Machine-learning estimates, not calculations

| compound | space group | system | theory | result |
|---|---|---|---|---|
| 4H-SiC | P63mc | Al_Si-N_C pair | estimated HSE06 | binding energy (positive if they attract) (Fermi level at the valence band's top) 0.8 eV |
| m-HfO2 | - | Lu on Hf's site next to interstitial Na | ML-estimated HSE06 | pair binding energy at total charge 0 0.33 eV |
| bulk 2H-MoS2 | - | one C atom in place of a host S atom immediately neighbouring one Fe atom in place of a host Mo atom | ML-HSE06 | reaction energy gain for C_S(0) + Fe_Mo(0) → C_S–Fe_Mo(0) 0.13 eV |
| diamond cubic Si | - | O on Si's site next to Te on Si's site | estimated HSE06 | binding energy (positive if they attract) (O_Si(0) + Te_Si(+2) → O_Si–Te_Si(+2)) 1.99 eV |
| germanium | - | substitutional Bi on the Ge site next to interstitial Ni | estimated HSE06 | binding energy with the Fermi level at the valence band's top -0.1 eV |
| cubic diamond (C) | - | single Mn interstitial and a single O interstitial side by side | surrogate HSE06 | binding energy for Mn_i(+2) + O_i(0) → Mn_i–O_i(+2) 1.87 eV |
| cubic Sc2O3 | Ia-3 | nearest-neighbour pair of Ti on the Sc sublattice and the Cr_i defect | ML-HSE06 | binding energy, neutral complex from neutral partners 0.76 eV |
| crystalline InGaZnO4, with Ga and Zn ordered in rows | - | complex of an Ag_Ga substitution and Zn on the Ga site | estimated HSE06 | binding energy at E_F = mid-gap -0.26 eV |
| tetragonal SrTiO3 | - | single Zn atom replacing Sr paired with a single Cr interstitial at nearest-neighbour distance | ML-predicted HSE06 | binding energy for E_F pinned at the conduction band's bottom 0.72 eV |
| wurtzite AlN | - | first-neighbour pair formed by the Re_Al substitutional defect and Sn on the Al sublattice | ML-HSE06 | binding energy of the neutral pair 0.92 eV |
| bixbyite In2O3 | Ia-3 | interstitial F next to interstitial vanadium (V, which isn't a vacancy) | surrogate HSE06 | binding energy (positive if they attract) (between neutral defects) 2.41 eV |
| α-Al2O3 | - | zinc in place of one aluminum atom beside a manganese atom occupying an aluminum site | surrogate HSE06 | complex binding energy, Mn_Al(-1) + Zn_Al(-1) → Mn_Al–Zn_Al(-2) -0.45 eV |
| litharge-type SnO | - | one Fe atom in an interstitial position with a vacant Sn site as its nearest neighbour | ML-HSE06 | binding energy (positive if they attract) (Fermi level at the valence band's top) 2.49 eV |
| alpha-quartz SiO2 | - | F at an O site beside a Ca atom occupying a Si site | ML-predicted HSE06 | binding energy with the Fermi level at mid-gap 4.2 eV |
| zinc-blende InP | - | nearest-neighbour pair of the V_P defect and the As-on-In substitution | ML-estimated HSE06 | binding energy with pair and constituents neutral 1.36 eV |
| hafnon, HfSiO4 | - | one C atom in an interstitial position as a nearest neighbour of a single W atom replacing Hf | ML-predicted HSE06 | binding energy in the neutral charge state 1.79 eV |